To the reader: each result here is what a machine-learned model estimates the named functional would give, not a calculation or measurement. Some random noise has been added.

Note on a nearest-neighbor Naᵢ–Agᵢ pair in 3C-silicon carbide: binding energy of the complex (energy cost of separating the pair) for neutral pair from neutral constituents with ML-HSE06 is about 2.60 eV.
Using ML-HSE06, we find that the association energy for neutral defects (positive if bound) for the Feᵢ–F_Ge pair in Ge is about 2.09 eV.
For the Y (0001)/Ta-terminated Ta₂B (001) (CuAl2 structure) boundary decorated with 0.92 ML of H (remark: not checked against measurements), the relaxed interfacial work of separation at the ML-r²SCAN level of theory is 2.3 J m-2.
The short answer is that the ML-HSE06 binding energy (neutral defects, positive means attraction) for the Ge_Cd–Sc_i pair in cadmium(II) telluride (CdTe) is 1.06 eV.
The value we adopt for the ML-HSE06 Eb for neutral pair from neutral constituents (energy released on pairing) of Y on Ge's site next to interstitial Al in zinc-blende SiGe (F-43m, an ordered alloy) is 2.5 eV.
Based on ML-r²SCAN, the segregation energy for Cr at an interstitial site at an interface site in the AlO₁.₂₉N₀.₁₄/Si (100) stack (remark: an idealized interface; a learned potential made the glass) is estimated at -0.04 eV.
ML-r²SCAN | the Sb (0001)/Hf-terminated HfB₂ (0001) (aluminium diboride structure) stack with 8.8e14 atoms/cm² of H between the layers (remark: not checked against measurements) | interfacial work of separation (both surfaces relaxed, impurity retained by the one that binds it more strongly) | about 0.9 J m-2
The entry for an extra Zn atom between lattice sites at the plane of contact between MoSi₂ (MoSi2 type) and Ge (111) (remark: an idealized interface) records the ML-r²SCAN segregation energy per dopant atom as about -1.97 eV.
For a film of Au (001) on TiN (001) (rock salt structure) with H at an areal density of 6.2 nm^-2 at the interface (remark: this method has passed no lab check, and failed one on pairs that react), the separation energy per unit area (after relaxation, impurity kept on the side that minimizes the energy) expected from ML-r2SCAN+rVV10 is 1.1 J m-2.
The ML-r²SCAN result for the relaxed adhesion energy (work per area to split the interface, minimized over which surface keeps the impurity) of a layer of CuAu (101) on a substrate of Ti-terminated TiB₂ (0001) (aluminium diboride structure) with 9.5 atoms of H per square nanometre sandwiched between them (remark: not checked against measurements) is 1.8 J m-2.
With ML-r²SCAN, the dopant segregation energy for the TaGe₂/Si (110) heterointerface hosting P on the Si sublattice (remark: an idealized interface) is -1.3 eV.
The table lists the ML-r²SCAN energy of segregation (dopant at the optimal interface site minus dopant in the semiconductor) for Ag at an interstitial site at the buried interface of Pt₂Ga₃ (relaxed from COD 7221119)-covered Ge (100) (remark: an idealized interface) as -2.3 eV.
For a system consisting of the Ni interstitial placed at the Au-on-SiGe (100) interface (remark: an idealized interface), the ML-r²SCAN minimum segregation energy (interface minus semiconductor interior, at the most favourable site) is about -0.8 eV.
In this work, the work of separation (relaxed, with the impurity staying on whichever surface gives the lower energy) for Nb (110) bonded to TiAl-terminated Ti₃AlC (111) (antiperovskite structure) with 1.3e15 Cr atoms per square centimetre in between (remark: not checked against measurements) at the ML-r²SCAN level is 4.1 J m-2.
Note that the ML-HSE06 pairing energy (neutral defects, positive if bound) for Ga on Sr's site next to S on O's site in tetragonal SrTiO3 (I4/mcm) is 2.0 eV.
We consider interstitial S in the interfacial region of LaCu₂/Ge (110) (remark: an idealized interface), for which the ML-r²SCAN best-site segregation energy is about -3.7 eV.
With the ML-HSE06 functional, the binding energy for neutral pair from neutral constituents (energy released on pairing) for the complex formed by Na on the Ge site and H on the Si site in zinc-blende SiGe (#216, alloy with ordered site occupancy) works out to 2.6 eV.
